ML-r2SCAN meta-GGA gives Pt₅MgSc₄ (space group P4/mmm) an ε″(633 nm) of 7.9. ML-r2SCAN meta-GGA gives Mn3Pd12Bi (space group P4/mmm) an ε″(633 nm) of 24.6. ML-r2SCAN meta-GGA predicts that perovskite-type Rh₃SmB has an ε″(633 nm) of 28.0. ML-r2SCAN meta-GGA predicts that Co₂SiSb (space group P2₁/c) has an ε″(633 nm) of 21.8. ML-r2SCAN meta-GGA predicts that Sr₂Cu₃GeSc₄ (space group P-4m2) has an ε″(633 nm) of 12.9. ML-r2SCAN meta-GGA predicts that Mg₄Hf₈Y₃Ca₉C₂₄ (space group C2/m) has an ε″(633 nm) of 8.5. ML-r2SCAN meta-GGA predicts that CuPdZr (space group I4mm) has an ε″(633 nm) of 16.1. ML-r2SCAN meta-GGA gives Nb₁₀Si₆C (space group P-31m) an ε″(633 nm) of 22.9. ML-r2SCAN meta-GGA predicts that Sn₂GaCd₅ (space group Pbam) has an ε″(633 nm) of 22.9. ML-r2SCAN meta-GGA gives Ni₈Al₂CaSr₃P₆ (space group Cm) an ε″(633 nm) of 11.9. ML-r2SCAN meta-GGA gives Ag₄Ca₃Ba₂ (space group Cm) an ε″(633 nm) of 8.6. ML-r2SCAN meta-GGA gives Zn₅AgMg₄ (space group P4/mmm) an ε″(633 nm) of 14.0. ML-r2SCAN+rVV10 predicts that InCa₂Br (space group Cmcm) has an ε″(633 nm) of 11.2. ML-r2SCAN meta-GGA predicts that La2Sc2Sr2O (space group I4/mmm) has an ε″(633 nm) of 13.4. ML-r2SCAN meta-GGA predicts that TaBiVSi (space group F-43m) has an ε″(633 nm) of 20.3. ML-r2SCAN meta-GGA gives Na₈CdMoP₅Pt₃ (space group P2₁/c) an ε″(633 nm) of 9.3.